Properties predicted by machine learning for real and hypothetical materials:

Tl2Cd3Se4 (space group C2/c), (001) surface
functional: ML-r2SCAN+rVV10
ionization potential: 4.96 eV

GeZr2O6 (10-1) surface (space group C2/m, monoclinic)
functional: ML-r2SCAN+U
ionization potential: 7.26 eV